ML estimates for real and hypothetical materials (not first-principles results)

With ML-r2SCAN, we obtain for Zn₂Ag₄SnPbSe₈(010) surface (Pmc2₁) an adsorption energy of CO by r2SCAN of -0.30 eV. Calculations on the (110) surface of Ta3Al2C (P4132) with ML-RPBE yield an adsorption energy of O by RPBE of -2.26 eV.